ZnS0.25Se0.5625Te0.1875/GaAs0.9375P0.0625 on InAs(001) by ML-HSE06 + SOC (remark: this method failed a lab check) -> hole barrier from the first layer into the second -0.65 eV
InAs0.5P0.5/GaSb on InP0.5625Sb0.4375(001) by ML-HSE06 + SOC (remark: this method failed a lab check) -> hole barrier from the first layer into the second -0.64 eV
In0.25Al0.75As0.6875Sb0.3125/AlAs0.25Sb0.75 on InP(001) by ML-HSE06 + SOC (remark: this method failed a lab check) -> hole barrier from the first layer into the second -0.25 eV
Si0.3125Ge0.6875/Zn0.375Cd0.625S on Ge(001) by ML-HSE06 + SOC (remark: this method failed a lab check) -> hole barrier from the first layer into the second 1.78 eV
Al0.875Ga0.125P/AlAs on AlP(001) by ML-HSE06 + SOC (remark: this method failed a lab check) -> hole barrier from the first layer into the second -0.64 eV
interface of Si$_{0.8125}$Ge$_{0.1875}$ with Si$_{0.15625}$Ge$_{0.84375}$, strained to Si$_{0.25}$Ge$_{0.75}$ (001) by ML-HSE06 + SOC (remark: this method failed a lab check) -> hole barrier from the first layer into the second -0.40 eV
AlAs/In0.875Ga0.125As0.0625P0.9375 on GaAs(001) by ML-HSE06 + SOC (remark: this method failed a lab check) -> hole barrier from the first layer into the second -0.25 eV
interface of AlAs$_{0.375}$P$_{0.625}$ with GaAs, strained to GaAs (110) by ML-HSE06 + SOC (remark: this method failed a lab check) -> hole barrier from the first layer into the second -0.79 eV
interface of AlAs$_{0.25}$P$_{0.4375}$Sb$_{0.3125}$ with Al$_{0.375}$Ga$_{0.625}$As, strained to Si (001) by ML-HSE06 + SOC (remark: this method failed a lab check) -> hole barrier from the first layer into the second 0.10 eV
interface of Zn$_{0.5625}$Mg$_{0.4375}$Se with AlP, strained to GaAs (001) by ML-HSE06 + SOC (remark: this method failed a lab check) -> hole barrier from the first layer into the second -0.44 eV
interface of AlAs$_{0.1875}$P$_{0.5}$Sb$_{0.3125}$ with ZnSe$_{0.8125}$Te$_{0.1875}$, strained to In$_{0.25}$Al$_{0.75}$As (001) by ML-HSE06 + SOC (remark: this method failed a lab check) -> hole barrier from the first layer into the second 0.49 eV
interface of Zn$_{0.8125}$Cd$_{0.1875}$S with AlAs$_{0.625}$P$_{0.375}$, strained to GaAs (001) by ML-HSE06 + SOC (remark: this method failed a lab check) -> hole barrier from the first layer into the second -0.85 eV
Si0.625Ge0.34375Sn0.03125/Si0.875Ge0.125 on GaAs(001) by ML-HSE06 + SOC (remark: this method failed a lab check) -> hole barrier from the first layer into the second 0.14 eV
interface of In$_{0.875}$Al$_{0.125}$As with In$_{0.5625}$Al$_{0.4375}$P, strained to InP (001) by ML-HSE06 + SOC (remark: this method failed a lab check) -> hole barrier from the first layer into the second 0.56 eV
interface of Hg$_{0.5}$Zn$_{0.5}$S$_{0.3125}$Te$_{0.6875}$ with Hg$_{0.6875}$Mg$_{0.3125}$S, strained to ZnTe (110) by ML-HSE06 + SOC (remark: this method failed a lab check) -> hole barrier from the first layer into the second 0.78 eV
interface of InP with AlAs$_{0.8125}$P$_{0.1875}$, strained to InP (001) by ML-HSE06 + SOC (remark: this method failed a lab check) -> hole barrier from the first layer into the second -0.04 eV